## LaY2Cr6Fe4Ni2 (space group R-3)
ML-DFT (r2SCAN) results
ħω_p: 1.7 eV